Approximate values from a learned model for possibly hypothetical materials (not first-principles results).

When non-crystalline Si–As–Te–Se–S (21 at.% Si, 28 at.% As, 23 at.% Te, 21 at.% Se and 7 at.% S) is calculated with an ML model of a learned potential, the dens. is 3.87 g cm⁻³.